According to ML-r²SCAN, the Pt(Al) alloy at 500 K has a grain boundary segregation free energy of 0.0 eV.
According to ML-r²SCAN, the Mo(Sr) alloy at 600 K has a grain boundary segregation free energy of -2.2 eV.
According to ML-r²SCAN, Nb in Ni at 750 K has a grain boundary segregation free energy of -0.6 eV.
According to ML-r²SCAN, the Rh(S) alloy at 600 K has a grain boundary segregation free energy of -1.6 eV.
At the ML-r²SCAN level, the Rh(In) alloy at 850 K shows a grain boundary segregation free energy of -0.5 eV.
At the ML-r²SCAN level, Y in Pt at 450 K shows a grain boundary segregation free energy of -0.8 eV.
According to ML-r²SCAN, V in Rh at 600 K has a grain boundary segregation free energy of -0.1 eV.
According to ML-r²SCAN, the Pt(Bi) alloy at 750 K has a grain boundary segregation free energy of -0.7 eV.
At the ML-r²SCAN level, In in Cu at 450 K shows a grain boundary segregation free energy of -0.6 eV.
At the ML-r²SCAN level, the Ag(Tl) alloy at 800 K shows a grain boundary segregation free energy of -0.2 eV.
At the ML-r²SCAN level, the Ni(Br) alloy at 600 K shows a grain boundary segregation free energy of -1.3 eV.
According to ML-r²SCAN, the Co(Ge) alloy at 550 K has a grain boundary segregation free energy of -0.3 eV.
According to ML-r²SCAN, the Rh(Na) alloy at 900 K has a grain boundary segregation free energy of -0.7 eV.
According to ML-r²SCAN, the Ir(F) alloy at 900 K has a grain boundary segregation free energy of -1.5 eV.
At the ML-r²SCAN level, the Au(In) alloy at 900 K shows a grain boundary segregation free energy of -0.2 eV.
At the ML-r²SCAN level, the Al(Zn) alloy at 500 K shows a grain boundary segregation free energy of -0.2 eV.
According to ML-r²SCAN, the Ag(In) alloy at 800 K has a grain boundary segregation free energy of -0.1 eV.
According to ML-r²SCAN, the Cu(Y) alloy at 650 K has a grain boundary segregation free energy of -1.4 eV.
According to ML-r²SCAN, the Mo(B) alloy at 550 K has a grain boundary segregation free energy of -3.0 eV.
At the ML-r²SCAN level, Sr dissolved in Co (hcp) at 600 K shows a grain boundary segregation free energy of -1.9 eV.
At the ML-r²SCAN level, the Pt(Y) alloy at 650 K shows a grain boundary segregation free energy of -0.7 eV.
At the ML-r²SCAN level, the Ag(O) alloy at 700 K shows a grain boundary segregation free energy of -0.3 eV.
At the ML-r²SCAN level, In in Ag at 900 K shows a grain boundary segregation free energy of -0.1 eV.
At the ML-r²SCAN level, the Pt(Li) alloy at 900 K shows a grain boundary segregation free energy of 0.0 eV.